{"compound": "C9H6CoP6O2", "space_group": "C2/m", "method": "ML-r2SCAN+rVV10", "net magnetization [μ_B/atom]": 0.002}
{"compound": "ScIrZn2 intermetallic", "space_group": "P4/mmm", "method": "ML-r²SCAN", "net magnetization [μ_B/atom]": 0.000}
{"compound": "yttrium bismuth sulfide Y4BiS3", "space_group": "I4/mmm", "method": "ML-r2SCAN+rVV10", "net magnetization [μ_B/atom]": 0.000}
{"compound": "chromium silicide Cr2Si", "space_group": "Pnma", "method": "ML-r2SCAN+rVV10", "net magnetization [μ_B/atom]": 0.001}
{"compound": "TaNbW intermetallic", "space_group": "I4mm", "method": "ML-r²SCAN", "net magnetization [μ_B/atom]": 0.000}
{"compound": "Li2RbPSe4", "space_group": "Amm2", "method": "ML-r2SCAN+rVV10", "net magnetization [μ_B/atom]": 0.000}
{"compound": "BaLi2SiS4", "space_group": "Cm", "method": "ML-r²SCAN", "net magnetization [μ_B/atom]": 0.000}
{"compound": "Fe2Zr6Br11Cl9O", "space_group": "Cm", "method": "ML-r2SCAN+rVV10", "net magnetization [μ_B/atom]": 0.001}